Estimates, from a fitted model

Columns: ML-estimated band gap E_g [electron volts]; ML-estimated dielectric constant; ML-estimated shear modulus [GPa]; ML-estimated enthalpy of formation [eV/atom]; ML-estimated bulk modulus [GPa]
GaCdCuS$_{3}$: 2.2 10 27.2 -0.74 75
K2Mo3S3O16: 3.0 11 17.2 -1.77 27
Si$_{0.025}$Ga$_{0.001}$Ge$_{0.966}$Sn$_{0.008}$: 0.70 17 46.9 -0.01 72
tetragonal Sn$_{0.94}$Mn$_{0.06}$O$_{2}$ (P4$_{2}$/mnm): 3.6 13 101 -1.98 210
RbPMgSe$_{4}$: 2.5 8 9.5 -0.91 18
Bi$_{1.65}$Sb$_{0.35}$YO$_{4}$Cl: 2.3 24 37.7 -2.18 76
Gd(AgS)3: 1.8 16 20.0 -0.91 61
Ag$_{14}$LiSrP$_{3}$S$_{16}$: 2.2 11 13.1 -0.42 46
Li$_{7}$Mn$_{2}$S$_{2}$O$_{7}$: 4.0 9 34.6 -2.07 62
CuGa0.56In0.44Se2: 1.3 11 25.8 -0.55 61
Cu$_{0.2}$Cd$_{0.8}$S: 1.8 9 18.7 -0.67 61
TlInTe$_{1.9}$Se$_{0.1}$: 0.77 28 14.0 -0.41 21
BaZr$_{0.95}$Hf$_{0.05}$O$_{3}$: 4.8 50 101 -3.70 160
MnBi0.4Sb0.6S2Cl: 1.7 31 20.7 -0.81 41
GeKLaTe$_{4}$: 1.3 13 9.6 -0.98 18
Rb2SbCuTe4: 0.69 12 8.6 -0.56 17
Dy$_{3}$In$_{0.5}$Si$_{0.4}$Ge$_{0.6}$S$_{7}$: 2.5 16 32.1 -1.73 71
Mg3Al2Ge0.03Si2.97O12: 7.5 13 93 -3.25 170
Sn$_{18}$Y$_{3}$S$_{26}$: 1.2 30 21.0 -0.75 36
Pnma Sr0.5Nb0.2Ta0.8O3: 3.6 46 74 -3.20 130
Fd-3m Cs8Sb4Si: 1.0 13 6.0 -0.55 15
Al4As4Ru: 1.5 16 48.1 -0.56 80
PtAlSc$_{3}$O$_{8}$: 3.0 16 88 -3.05 200
hexagonal Mo$_{0.91}$Ta$_{0.09}$Te$_{2}$ (P6$_{3}$/mmc): 0.9 18 28.2 -0.33 40
Pm-3m Rb0.95K0.05CaF3: 10.9 7.5 27.9 -3.73 49
Na$_{4}$O$_{5}$Yb$_{2}$: 3.8 13 45.4 -2.67 80
CsCuSe$_4$Tb$_2$: 1.6 13 25.0 -1.72 47
rhombohedral CrSiS$_{3}$ (R$\bar{3}$): 1.6 10 25.5 -0.85 42
CsSm$_{0.9}$Gd$_{0.1}$CdSe$_{3}$: 2.5 12 14.2 -1.56 25
GePbS$_{2}$: 1.3 28 17.5 -0.47 41
FeSbS3: 0.9 28 20.4 -0.41 38
Dy$_{5}$As$_{2}$H$_{3}$Se$_{9}$: 1.6 17 25.6 -1.35 49